| compound | symmetry | case | method | result |
|---|---|---|---|---|
| Ba5Au2 | C2/c | - | ML-r2SCAN | average elastic wave velocity vm 1.20 km/s |
| rubidium gold silicide (Rb3AuSi4) | Pmmn | at 300 K | ML-r2SCAN | cutoff frequency for 50% of the phonon heat transport 26 cm⁻¹ |